Machine-learning estimates, not calculations

Within ML-HSE06 hybrid DFT, the magnesium–carbon complex (Mg_{Si}–C_{Si}) in beta-Si₃N₄ (P6₃/m, no. 176) (remark: shallow levels aren't counted) is found to have a transition level above valence band (-2/-4) of 5.07 eV.